Estimated by a model fitted to DFT

ZnO [P63mc], Ti_Zn-V_Zn pair in charge state -1, wurtzite
functional: estimated HSE06
hopping barrier for long-range diffusion: 1.43 eV

Hf0.5Zr0.5O2 in hafnia's polar orthorhombic form, with Hf and Zr in alternate (001) planes, first-neighbour pair formed by Cd substituting for Zr and the Ta_Hf substitutional defect
functional: ML-estimated HSE06
binding energy (positive if they attract) (Cd_Zr(0) + Ta_Hf(+1) → Cd_Zr–Ta_Hf(+1)): 0.28 eV

bulk 2H-MoS2, In_Mo-Sr_Mo complex
functional: ML-predicted HSE06
remark: shallow levels aren't counted
energy of the -1/-2 transition above the valence band top: 0.63 eV

zinc-blende InP [F-43m], Na-on-In substitution next to a single Zn atom replacing In
functional: surrogate HSE06
charge-neutral pair binding energy: 0.51 eV

bixbyite Y2O3, N substituting for O immediately neighbouring substitutional Cl on the O site
functional: estimated HSE06
remark: shallow levels aren't counted
transition level above valence band (+5/+4): 0.95 eV

monoclinic HfO2 [P21/c], P_Hf-Si_Hf pair
functional: estimated HSE06
remark: shallow levels aren't counted
transition level above valence band (+1/-1): 4.1 eV

SiC [P63mc], interstitial copper diffusion, 4H, charge +2
functional: ML-estimated r2SCAN
energy barrier for diffusion (excluding formation): 1.74 eV

wurtzite AlN [P63mc], first-neighbour pair formed by an interstitial Li atom and substitutional O on the N site
functional: ML-predicted HSE06
pair binding energy (O_N(+1) + Li_i(+1) → O_N–Li_i(+2)): -0.7 eV

α-Al2O3, Si substituting for Al paired with Sr on the Al site
functional: estimated HSE06
remark: shallow levels aren't counted
E(-2/-4) − E_VBM: 7.96 eV

sinoite (Si2N2O), Si monovacancy and an extra Fe atom between lattice sites on neighbouring sites
functional: ML-estimated HSE06
remark: shallow levels aren't counted
depth of the -2/-3 level below the CBM: 1.81 eV

InGaZnO4 [P2/m], nearest-neighbour pair of substitutional Ga on the Zn site and a single As atom replacing O, an ordered alloy
functional: estimated HSE06
binding energy for all-neutral constituents: 1.7 eV

YF3 [Pnma], Te migration by the interstitial mechanism, orthorhombic, charge +2
functional: ML-predicted r2SCAN
migration barrier: 1.28 eV

diamond (C), Be on C's site next to interstitial O
functional: ML-estimated HSE06
remark: shallow levels aren't counted
0/-1 level relative to the VBM: 2.61 eV

β-Si3N4, Sn substituting for Si next to the Re_Si substitutional defect
functional: ML-HSE06
remark: shallow levels aren't counted
+1/0 thermodynamic level (from VBM): 2.81 eV

wurtzite GaN, nearest-neighbor pair of a W atom occupying a Ga site and Mn at a Ga site
functional: ML-HSE06
remark: shallow levels aren't counted
ε(+3/+2) − E_V: 0.5 eV

zinc-blende GaP, C on Ga's site next to Zn on Ga's site
functional: ML-predicted HSE06
Fermi-level-dependent binding energy at mid-gap: 0.49 eV